Estimates, from a fitted model

ML-estimated Debye θ [K]
Ca0.08Sr0.92Pd3P: 223
Ca3NaTaO6: 463
Cr3Si7: 801
MgSnSb2: 218
SrGe3Au: 258
SrEuSn: 190
V1.28Cr1.72: 501
ErFePt: 245
LaDySSeO: 266
Eu2VFeSe6: 201
CaEr2Te4: 185
Zr0.41Ti0.59Zn2: 349
Ca6SrMn3GeO15: 534
orthorhombic LiIn0.9Ga0.1Se2 (Pna21, no. 33): 230
Fe2Ru2O7: 554
BaAl9Rh2: 415
ZrB: 601
Er2Lu3Ru6Zn24: 312
Sr6Ho2Cu4Pt2O17: 355
Al2W3C: 287
K2SiAs2: 202
Ni0.68Mn0.32: 428
Na0.2Ca0.8Cu3Ru4O12: 518
In2Os2O7: 444
Ba2Ca2Zn5Sb2As4: 255
Cs3FeC6N6: 207
SmSiSb: 302
Tb11Pd4Si9: 327
SrIn2Co: 216
SmV6Ti6: 278
ScCo6Ge6: 494
Hf0.21NiSnTi0.79: 402